Machine-learning estimates, not calculations

Calculations on Pnnm CuSe2(010) on P63/mmc AlTi4N3(0001) with estimated r2SCAN+rVV10 yield a W_sep of 3.92 J/m2.